| formula | symmetry | case | functional | remark | result |
|---|---|---|---|---|---|
| Cu3PSe4 | Pmn21 | V on Cu's site, in the growth that favours it most | ML-r²SCAN with HSE06 band edges | further charges may be stable | formation energy with the Fermi level at midgap 2.13 eV |
| LiLu2CuSe4 | P2_1/c | lithium vacancy, growth conditions most conducive to defect formation | ML-r²SCAN with HSE06 band edges | further charges may be stable | formation energy with the Fermi level at midgap -0.16 eV |
| AgIn3Sb2Te2 | P-4m2 | Te vacancy, in the growth that favours it most | ML-r²SCAN+rVV10 with HSE06 band edges | further charges may be stable | formation energy with the Fermi level at midgap 1.77 eV |
| BaB2O4 | C2/c | oxygen interstitial, growth conditions most conducive to defect formation | ML-r²SCAN with HSE06 band edges | further charges may be stable | formation energy with the Fermi level at midgap 1.25 eV |
| Sc4In2O9 | P-3c1 | In vacancy, in the growth that favours it most | ML-r²SCAN with HSE06 band edges | further charges may be stable | formation energy with the Fermi level at midgap 2.19 eV |
| Sr3P2 | C2/m | Tc on P's site | an ML model of the study of a defect (r²SCAN+rVV10, against HSE06's band edges) | further charges may be stable | defect formation energy E_f (EF at midgap, most favorable chemical potentials) 2.54 eV |
| Ag3InGa2Se6 | I-4 | Mn on Ga's site | an ML model of the study of a defect (r²SCAN+rVV10, against HSE06's band edges) | further charges may be stable | defect formation energy E_f (EF at midgap, most favorable chemical potentials) 0.30 eV |
| Pb3ZrTi2O9 | Cm | zirconium on the titanium site, growth conditions most conducive to defect formation | ML-r²SCAN with HSE06 band edges | further charges may be stable | formation energy with the Fermi level at midgap 0.09 eV |
| gudmundite (FeSbS) | - | iron vacancy, growth conditions most conducive to defect formation | ML-r²SCAN with HSE06 band edges | further charges may be stable | formation energy with the Fermi level at midgap 1.78 eV |
| Ag2CdGeTe2S2 | C2 | rhodium-on-germanium substitution | an ML model of the study of a defect (r²SCAN+rVV10, against HSE06's band edges) | further charges may be stable | defect formation energy E_f (EF at midgap, most favorable chemical potentials) 2.20 eV |
| MgS | Fm-3m | As on S's site, in the growth that favours it most | ML-r²SCAN with HSE06 band edges | further charges may be stable | formation energy with the Fermi level at midgap 1.00 eV |
| Y2TeSe2 | I4_1md | bromine-on-tellurium substitution, growth conditions most conducive to defect formation | ML-r²SCAN+rVV10 with HSE06 band edges | further charges may be stable | formation energy with the Fermi level at midgap -0.12 eV |